Estimated by a model fitted to DFT

formula & space group & system & theory & remark & result \\
\hline
HfSiO4 & I41/amd & Nb_Hf-Sb_Si pair & estimated HSE06 & - & neutral binding energy 1.15 eV \\
crystalline InGaZnO4, with Ga and Zn ordered in rows & - & complex of Cd substituting for Ga and substitutional Cd on the Ga sublattice & estimated HSE06 & - & pair binding energy (Cd_Ga(-1) + Cd_Ga(0) → Cd_Ga–Cd_Ga(-1)) 0.18 eV \\
zinc-blende GaAs & F-43m & extra Be atom between lattice sites and one Ba atom in place of a host Ga atom on neighbouring sites & surrogate HSE06 & - & binding energy with pair and constituents neutral 1.54 eV \\
alpha-quartz GeO$_{2}$ & - & interstitial vanadium neighboring a zinc-on-germanium substitution & ML-HSE & shallow levels aren't counted & (0/-1) defect level above the top of the valence band 4.21 eV \\
rhombohedral LaAlO3 & - & As_La-B_La pair & surrogate HSE06 & shallow levels aren't counted & thermodynamic +3/+2 level above the valence band 0.31 eV \\
α-quartz SiO2 & P3221 & Te_O-Cu_i complex & estimated HSE06 & - & binding energy when E_F lies at mid-gap 0.77 eV \\
zinc-blende CdTe & - & empty Cd lattice site in the first coordination shell of Y at a site normally held by Cd & ML-HSE06 & shallow levels aren't counted & +1/-1 ionization level above the VBM 0.34 eV \\
hexagonal La2O3 & - & interstitial Si atom in the -2 charge state & ML-estimated r2SCAN & - & migration barrier 1.14 eV \\
diamond cubic Si & Fd-3m & Na_i-Na_i pair & surrogate HSE06 & - & binding energy (positive if they attract) (Na_i(+1) + Na_i(+1) + 2 e⁻ → Na_i–Na_i(0)) -0.03 eV \\
baddeleyite-type HfO2 & - & complex of silver replacing a hafnium atom and niobium substituting for hafnium & estimated HSE06 & - & binding energy (positive if they attract) (between neutral defects) 3.29 eV \\
2H-MoS2 & P63/mmc & substitutional P on the S site adjacent to an extra O atom between lattice sites & surrogate HSE06 & - & binding energy (positive if they attract) (between neutral defects) 0.44 eV \\
zinc-blende InP & - & first-neighbour pair formed by the Ga-on-P substitution and one Cu atom in an interstitial position & ML-estimated HSE06 & shallow levels aren't counted & thermodynamic +2/+1 level above the valence band 0.21 eV \\
InGaAs2 & - & interstitially diffusing Hf [+2], ordered zinc-blende & surrogate r2SCAN & - & long-range migration barrier 1.16 eV \\
zircon, ZrSiO4 & - & 1NN complex of In at a site normally held by Zr with P substituting for Si & ML-predicted HSE06 & shallow levels aren't counted & transition level below conduction band (0/-2) 0.61 eV \\
rutile SnO2 & - & Si_Sn-Sr_Sn complex & ML-HSE06 & - & fixed-charge binding energy (q = 0) 1.23 eV \\
wurtzite AlN & P63mc & S_N-Sn_Al complex & estimated HSE06 & - & energy released by the reaction S_N(0) + Sn_Al(-1) → S_N–Sn_Al(-1) 1 eV \\
Cu2O & Pn-3m & O vacancy paired with a single Zn atom replacing Cu at nearest-neighbour distance & estimated HSE06 & shallow levels aren't counted & thermodynamic +1/0 level above the valence band 1.48 eV \\
tungstenite (WS2) & P63/mmc & substitutional Ta on the W site adjacent to the Ta-on-W substitution & ML-estimated HSE06 & - & binding energy of the pair in charge state -2 -0.63 eV \\
C & Fd-3m & nearest-neighbour configuration of Zn occupying one C site and C at an interstitial site & ML-predicted HSE06 & - & binding energy (Fermi level at the valence band's top) 6.52 eV \\
monoclinic ZrO2 & P21/c & Ta substituting for Zr next to interstitial Co & estimated HSE06 & - & defect-pair binding energy for Ta_Zr(+1) + Co_i(+2) → Ta_Zr–Co_i(+3) -0.36 eV \\
tetragonal SrTiO3 & - & vacant Ti site paired with the C_Ti substitutional defect at nearest-neighbour distance & ML-HSE06 & shallow levels aren't counted & transition level below conduction band (+1/0) 2.79 eV \\
bixbyite In2O3 & Ia-3 & substitutional copper on the indium sublattice paired with an O_i interstitial & ML-HSE06 & shallow levels aren't counted & transition level for +1/0 relative to the VBM 0.89 eV \\
bixbyite Sc2O3 & - & extra Co atom between lattice sites with the Ca-on-Sc substitution as its nearest neighbour & ML-predicted HSE06 & shallow levels aren't counted & transition level below conduction band (+1/0) 2.61 eV \\
α-Al2O3 & - & Ag on Al's site next to O on Al's site & surrogate HSE06 & - & complex binding energy for total charge +3 0.98 eV \\
4H-SiC & - & nearest-neighbor pair of manganese replacing a carbon atom and chlorine at a silicon site & ML-predicted HSE06 & shallow levels aren't counted & transition level above valence band (0/-1) 2.38 eV \\
β-Ga2O3 & - & Mo on Ga's site next to interstitial Na & surrogate HSE06 & - & binding energy with the Fermi level at mid-gap -0.33 eV \\
wurtzite ZnO & - & substitutional As on the O sublattice next to a Cu atom occupying a Zn site & ML-predicted HSE06 & - & energy released by the reaction As_O(+1) + Cu_Zn(0) → As_O–Cu_Zn(+1) 0.92 eV \\
wurtzite GaN & - & Na substituting for Ga next to a Fe interstitial & surrogate HSE06 & - & binding energy associated with Na_Ga(-1) + Fe_i(+2) → Na_Ga–Fe_i(+1) 2.87 eV \\
zinc-blende GaSb & - & complex of Hf substituting for Ga and an interstitial vanadium atom & ML-DFT-HSE06 & - & pairing energy for Hf_Ga• + vanadium_i× + e⁻ -> (Hf_Ga-vanadium_i)× (> 0 is attractive) 0.35 eV \\
Ge & Fd-3m & Te hopping via vacancies, diamond-cubic, on Ge's site, paired with a vacancy of Ge, charge +2 & ML-HSE06 & - & migration enthalpy 1.31 eV \\
zinc-blende ZnSe & - & extra Li atom between lattice sites adjacent to P substituting for Zn & ML-predicted HSE06 & - & binding energy (positive if they attract) (Fermi level at the conduction band's bottom) 0.85 eV \\
zinc-blende SiGe & F-43m & P on Si's site next to interstitial Be, an ordered alloy & surrogate HSE06 & - & binding energy (positive if they attract) (between neutral defects) 0.2 eV \\